crystal; symmetry; case; method; vacuum work function [eV]
Sr₂Zn₂Si(311) slab; C2/m; -; ML-r2SCAN; 3.0
Ba7In7Fe9Pt; P-3m1; (10-11) surface; ML-r2SCAN; 2.5
BaZr₂O(101̄7) slab; R3̄m; -; ML-r2SCAN; 2.5
Ta₁₈Ni₂Os₃Pt(110) slab; Cmmm; -; ML-r2SCAN; 4.1
Zr2TlC; P63/mmc; (10-10) surface; ML-r2SCAN; 3.6
SnPd₂Si₂(132) slab; Imm2; -; ML-r2SCAN; 4.6
VPd₄Pt₃(150) slab; Immm; -; ML-r2SCAN; 5.0
Bi₂AuSe(110) slab; Cmcm; -; ML-r2SCAN; 4.3